Q: What does ML-r2SCAN+U+rVV10 give for NiCl2 in R-3m, rhombohedral?
A: The widest phonon gap is 4 cm-1.

Q: What does ML-r²SCAN give for Sc4SeS2N2 in P2_1, monoclinic?
A: The widest phonon gap is 34 cm-1.

Task: estimate the ML-r2SCAN+rVV10 result for ordered BeTe0.5Se0.5 in R3m, rhombohedral.
Answer: widest phonon gap 191 cm-1

Task: estimate the ML-r2SCAN+rVV10 result for TiP2O6F2 in P-3, trigonal.
Answer: widest phonon gap 231 cm-1

Q: What does ML-r²SCAN give for PdBe5 in F-43m?
A: The widest phonon gap is 99 cm-1.

Task: estimate the ML-r²SCAN result for CsYFe7H4F21 in Pnnm, orthorhombic.
Answer: widest phonon gap 1642 cm-1

Q: What does ML-r²SCAN give for Ba3MgTa2O9 in P-3m1?
A: The widest phonon gap is 56 cm-1.

Q: What does ML-r2SCAN+U give for CrSnO4 in I-4m2, tetragonal?
A: The widest phonon gap is 36 cm-1.

Task: estimate the ML-r2SCAN+U result for Ni3MnF8 in Cc, monoclinic.
Answer: widest phonon gap 2 cm-1

Task: estimate the ML-r²SCAN result for Co2BGa2 in P-3m1, trigonal.
Answer: widest phonon gap 163 cm-1

Task: estimate the ML-r2SCAN+rVV10 result for Rb3TeS2 in P-62m, hexagonal.
Answer: widest phonon gap 185 cm-1

Task: estimate the ML-r²SCAN result for Mg9Si5 in P63/m.
Answer: widest phonon gap 0 cm-1

Task: estimate the ML-r2SCAN+rVV10 result for PbSe2 in Fdd2, orthorhombic.
Answer: widest phonon gap 44 cm-1

Task: estimate the ML-r²SCAN result for Cu2Cr3SiSe8 in R-3m, rhombohedral.
Answer: widest phonon gap 15 cm-1

Task: estimate the ML-r²SCAN result for Nb2AlC in R3m, rhombohedral.
Answer: widest phonon gap 232 cm-1

Task: estimate the ML-r2SCAN+rVV10 result for Fr2AgTaSe4 in Fddd, orthorhombic.
Answer: widest phonon gap 87 cm-1

Q: What does ML-r2SCAN+U+rVV10 give for KTlNpCl6 in P-31c?
A: The widest phonon gap is 45 cm-1.

Task: estimate the ML-r²SCAN result for Sr3Sn2Si2 in Immm, orthorhombic.
Answer: widest phonon gap 71 cm-1

Q: What does ML-r2SCAN+U give for CsBaCuO2 in Pnma, orthorhombic?
A: The widest phonon gap is 216 cm-1.

Q: What does ML-r²SCAN give for BiNbO4 in P2_1/c, monoclinic?
A: The widest phonon gap is 14 cm-1.

Q: What does ML-r²SCAN give for LiHoMo2O8 in Pbcn?
A: The widest phonon gap is 153 cm-1.

Task: estimate the ML-r²SCAN result for ordered CaSi0.5Ge0.5Ag2S4 in P2, monoclinic.
Answer: widest phonon gap 71 cm-1

Task: estimate the ML-r²SCAN result for Sr3B6H12Pb5O24 in C2/c.
Answer: widest phonon gap 1868 cm-1

Q: What does ML-r²SCAN give for Ca2Y3Hf8W3N21 in Pc?
A: The widest phonon gap is 20 cm-1.

Q: What does ML-r²SCAN give for Sr2Cu(SbO4)2 in C2/m, monoclinic?
A: The widest phonon gap is 13 cm-1.

Q: What does ML-r²SCAN give for PdMo3 in P2/m?
A: The widest phonon gap is 0 cm-1.

Q: What does ML-r²SCAN give for La3ZnAlS7 in P6_3, hexagonal?
A: The widest phonon gap is 62 cm-1.

Q: What does ML-r²SCAN give for VO2 in I4_1/a, tetragonal?
A: The widest phonon gap is 23 cm-1.

Q: What does ML-r²SCAN give for CuY2O4 in I4_1/amd, tetragonal?
A: The widest phonon gap is 0 cm-1.

Q: What does ML-r2SCAN+U give for PuTiF7 in P2_1, monoclinic?
A: The widest phonon gap is 36 cm-1.

Task: estimate the ML-r2SCAN+U result for Sr3LuMnCrO8 in Amm2, orthorhombic.
Answer: widest phonon gap 28 cm-1

Task: estimate the ML-r2SCAN+rVV10 result for ordered GeTe0.75S0.25 in R3m, rhombohedral.
Answer: widest phonon gap 12 cm-1